Predictions of a model fitted to DFT for possibly hypothetical materials (not first-principles results):

formula	space group	theory	ionic dielectric constant
AlSr3P3	Pnma	ML-r2SCAN	8.0